Output of a DFT surrogate for possibly hypothetical materials

According to ML-r²SCAN, Sr₂Zn₂As₂O₁₁Te [P2₁/c, monoclinic] has a predicted Eg^dir (with SOC) of 4.14 eV.
At the ML-HSE level, PdH₁₄C₁₀O₄ [P1̄, triclinic] shows a predicted Eg^dir (with SOC) of 3.49 eV.
At the ML-r²SCAN level, BaSbH₂Cl₂ [P4mm, tetragonal] shows a predicted Eg^dir (with SOC) of 0.98 eV.
According to ML-r2SCAN+rVV10, ZrMg₂Se₄ [Cmmm, orthorhombic] has a predicted Eg^dir (with SOC) of 1.10 eV.
According to ML-HSE, YTl₅S₄ [C2/m, monoclinic] has a predicted Eg^dir (with SOC) of 1.53 eV.
At the ML-r²SCAN level, AgNSiO₅ [C2/c, monoclinic] shows a predicted Eg^dir (with SOC) of 1.86 eV.
At the ML-GW (G0W0@r2SCAN) level, W₂Si₃O₁₂ [Cccm, orthorhombic] shows a predicted Eg^dir (with SOC) of 5.17 eV.
According to ML-HSE, CaRb₂I₃Br [Immm, orthorhombic] has a predicted Eg^dir (with SOC) of 4.70 eV.
According to ML-r2SCAN+rVV10, AgBI2Br2 [C2/c] has a predicted Eg^dir (with SOC) of 3.11 eV.
At the ML-HSE level, TaAlBa₂S₆ [R3̄m, rhombohedral] shows a predicted Eg^dir (with SOC) of 0.98 eV.
According to ML-HSE, BeCs₂Br₄ [Pnma, orthorhombic] has a predicted Eg^dir (with SOC) of 5.91 eV.
At the ML-r2SCAN+rVV10 level, Rb2ZnSiTe4 [I-42m] shows a predicted Eg^dir (with SOC) of 1.43 eV.
At the ML-r2SCAN+rVV10 level, LuLaSe₃ [Cmcm, orthorhombic] shows a predicted Eg^dir (with SOC) of 0.97 eV.
According to ML-HSE, CdMg₂PI₂Cl [Cmc2₁, orthorhombic] has a predicted Eg^dir (with SOC) of 3.16 eV.
At the ML-HSE level, AgNbTeO6 [R3] shows a predicted Eg^dir (with SOC) of 2.64 eV.
According to ML-r2SCAN+rVV10, PuHg₃S₂F₆ [P3̄m1, trigonal] has a predicted Eg^dir (with SOC) of 1.54 eV.
According to ML-r²SCAN, RbTlUO4 [I4mm] has a predicted Eg^dir (with SOC) of 1.92 eV.
At the ML-HSE level, ThNaRbF₆ [P3̄, trigonal] shows a predicted Eg^dir (with SOC) of 8.94 eV.
According to ML-GW (G0W0@r2SCAN), TiCdAg₂Te₃Se [Cm, monoclinic] has a predicted Eg^dir (with SOC) of 1.47 eV.
According to ML-HSE, LuIHgCl₂ [Immm, orthorhombic] has a predicted Eg^dir (with SOC) of 3.03 eV.
At the ML-GW (G0W0@HSE06) level, Sn₃S₂Se [Cccm, orthorhombic] shows a predicted Eg^dir (with SOC) of 0.92 eV.
According to ML-GW (G0W0@r2SCAN), V₃AlNdB₃O₁₅ [C2, monoclinic] (remark: 4f levels left out) has a predicted Eg^dir (with SOC) of 5.86 eV.
At the ML-HSE level, PbAlBaH [P3m1, trigonal] shows a predicted Eg^dir (with SOC) of 0.68 eV.
At the ML-HSE level, RbSb₄O₆I [R3̄, rhombohedral] shows a predicted Eg^dir (with SOC) of 3.58 eV.
At the ML-r2SCAN+rVV10 level, Tl₅CsBr₆ [C2/m, monoclinic] shows a predicted Eg^dir (with SOC) of 2.68 eV.
According to ML-HSE, TlHg3Sb2Cl3 [Pbcm] has a predicted Eg^dir (with SOC) of 1.56 eV.
At the ML-r²SCAN level, B(IO3)3 [P21/c] shows a predicted Eg^dir (with SOC) of 3.85 eV.
At the ML-HSE level, ScPd₂LiTe₂ [I4̄2d, tetragonal] shows a predicted Eg^dir (with SOC) of 0.60 eV.
According to ML-r2SCAN+rVV10, Cs2ZnHfS4 [C2/c] has a predicted Eg^dir (with SOC) of 3.21 eV.
At the ML-r2SCAN+rVV10 level, GeI₂ [P3̄m1, trigonal] shows a predicted Eg^dir (with SOC) of 2.09 eV.
According to ML-HSE, AuCH₅SBr₃ [P1, triclinic] has a predicted Eg^dir (with SOC) of 1.65 eV.
According to ML-r²SCAN, Ti2SiGe3Pb6O18 [C2] has a predicted Eg^dir (with SOC) of 2.82 eV.